Machine-learning estimates, not calculations

| Compound | Method | Remark | Work of separation [J/m²] |
|---|---|---|---|
| hexagonal Mg(10-11) covered by orthorhombic ScSi(001) | ML-r²SCAN+rVV10 | - | 1.4 |
| orthorhombic CuTe(001) covered by cubic Ti3InN(100) | ML-r²SCAN+rVV10 | - | 1.8 |
| cubic VIr3(110) covered by cubic ZrIr3(111) | ML-r²SCAN+rVV10 | - | 4.9 |
| tetragonal TiGa3(001) covered by cubic Li(110) | ML-r²SCAN+rVV10 | - | 2 |
| cubic Au(100) covered by hexagonal PtSn(10-11) | ML-r²SCAN+rVV10 | - | 2.3 |
| rhombohedral KNdTe2(10-11) covered by hexagonal NbN(10-10) | ML-r²SCAN+rVV10 | this method failed a lab check: work of separation | 0.5 |
| hexagonal PdTe(10-11) covered by monoclinic Ni3Sn4(100) | ML-r²SCAN+rVV10 | - | 1.8 |
| Fd-3m ZrW2(111) on R-3m PdCoO2(01-12) | ML-r²SCAN+rVV10 | - | 4 |
| tetragonal V3B2(110) covered by monoclinic CuAl(001) | ML-r²SCAN+rVV10 | - | 4.1 |
| C2/m Hf2Te(001) on Pm-3m TiIr3(110) | ML-r²SCAN+rVV10 | - | 3.2 |
| cubic Cs(100) covered by tetragonal TiGa3(001) | ML-r²SCAN+rVV10 | - | 0.6 |
| cubic BP(110) covered by cubic FeCo(110) | ML-r²SCAN+rVV10 | this method failed a lab check: work of separation | 3.3 |
| tetragonal TiAl(101) covered by hexagonal Ti5Si3(0001) | ML-r²SCAN+rVV10 | - | 3.6 |
| cubic ZrN(100) covered by tetragonal TaRu(110) | ML-r²SCAN+rVV10 | - | 3.5 |
| cubic Na2S(111) covered by orthorhombic Mo2C(010) | ML-r²SCAN+rVV10 | this method failed a lab check: work of separation | 1 |
| orthorhombic Ag2SO4(001) covered by hexagonal Co(10-11) | ML-r²SCAN+rVV10 | this method failed a lab check: work of separation | 1.4 |
| P63/mmc Ta4AlC3(0001) on P63/mmc LaSeF(10-14) | ML-r²SCAN+rVV10 | this method failed a lab check: work of separation | 1.6 |
| C2/m TiO(001) on Fm-3m Al(111) | ML-r²SCAN+rVV10 | - | 1.9 |
| Cmcm ZrSi2(010) on Im-3m Fe(110) | ML-r²SCAN+rVV10 | - | 4.7 |
| orthorhombic Sr3P4(010) covered by cubic ZnS(110) | ML-r²SCAN+rVV10 | - | 0.9 |
| I4/mmm HfH2(101) on I-42m Cu2WS4(001) | ML-r²SCAN+rVV10 | this method failed a lab check: work of separation | 0.8 |
| cubic YZn(111) covered by hexagonal Ru(10-10) | ML-r²SCAN+rVV10 | - | 3.8 |
| Pb(001) on CaWO4(001) (scheelite structure) | ML-r²SCAN+rVV10 | this method failed a lab check: a work of adhesion's change between two substrates | 0.3 |
| P63/mmc Ta2AlC(0001) on Pnma Ir2Si(001) | ML-r²SCAN+rVV10 | - | 5.6 |